# Surrogate-model predictions for known or invented materials

copper(II) metasilicate (CuSiO$_{3}$) (R$\bar{3}$), (11$\bar{2}$3) surface plane, from the bulk band edges; ML-HSE06; ionization potential: 8.0 eV
ScTiFe$_{2}$O$_{6}$(012) slab (Fmmm), from the bulk band edges; ML-HSE06; ionization potential: 5.5 eV
Cd4BeSe5 (I-4), (210) surface, from the bulk band edges; ML-r2SCAN+rVV10; ionization potential: 6.0 eV
HfP$_{2}$O$_{6}$F$_{2}$(0001) slab (P$\bar{3}$m1), from the bulk band edges; ML-HSE06; ionization potential: 9.0 eV
MgNi$_{2}$Fe(PO$_{4}$)$_{3}$(110) slab (Imma), from the bulk band edges; ML-HSE06; ionization potential: 8.2 eV
Cu$_{2}$Cd$_{2}$O$_{5}$(001) slab (P2/c), from the bulk band edges; ML-HSE06; ionization potential: 6.9 eV
La$_{2}$O$_{2}$(WO$_{4}$) (C2/c), (001) surface plane, from the bulk band edges; ML-r²SCAN; ionization potential: 5.9 eV
Ba2SnO4 (I4/mmm), (301) surface, from the bulk band edges; ML-r²SCAN; ionization potential: 5.0 eV
thorium disulphide (ThS$_{2}$) (Pnma), (100) surface plane, from the bulk band edges; ML-HSE06; ionization potential: 6.7 eV
YFeO3 (Pnma), (001) surface, from the bulk band edges; ML-r2SCAN+U; ionization potential: 5.7 eV
Ba$_{2}$(BF$_{4}$)F$_{3}$(001) slab (Pnma), from the bulk band edges; ML-HSE06; ionization potential: 9.1 eV
Mo3HSF23 (P42mc), (112) surface, from the bulk band edges; ML-r²SCAN; ionization potential: 10.0 eV